ML estimates for real and hypothetical materials (not simulated directly)

## Sn8TeSe6S (Pmn21)
ML-r2SCAN+rVV10 shifted to the HSE06 gap results
long-wavelength Δn: 0.36